At the ML-DFT-r2SCAN level, SrGa2O4 (space group P21/c) shows an effective mass of holes of 12 m_e.
According to ML-r2SCAN+rVV10, NaPbInCl6 (space group P-31c) has an effective mass of holes of 1.7 m_e.
According to ML-HSE06 with spin-orbit coupling where it matters, averaged at 300 K, over all directions, Ra2GdAg5S6 (space group C2/m) has an average hole effective mass (HSE06) of 0.9 m_e.
At the ML-DFT-r2SCAN level, KRbPa2B4O12 (space group P21/m) shows an effective mass of holes of 4 m_e.
According to ML-r2SCAN, averaged at 300 K, over all directions, Tl3TaSe4 (space group I-43m) has an avg. mh* of 1.0 m_e.
At the ML-r2SCAN, averaged at 300 K, over all directions level, AgSbS2 (space group Fdd2) shows an avg. mh* of 0.5 m_e.
At the ML-DFT-r2SCAN level, Ra5Ta4O15 (space group P-3m1) shows an effective mass of holes of 4 m_e.
At the ML-HSE06 with spin-orbit coupling where it matters, averaged at 300 K, over all directions level, ordered ZnTe0.875Se0.125 (space group I41/a) shows an average hole effective mass (HSE06) of 0.5 m_e.
According to ML-DFT-r2SCAN, BaSrCuO3 (space group Imm2) has an effective mass of holes of 0.7 m_e.
At the ML-r2SCAN+rVV10 level, TaOBr2Cl (space group C2/m) shows an effective mass of holes of 2.6 m_e.
According to ML-DFT-r2SCAN, LiTl2(BF4)F2 (space group P1) has an effective mass of holes of 2.2 m_e.
According to ML-r2SCAN+rVV10, KNbOI4 (space group C2) has an effective mass of holes of 1.0 m_e.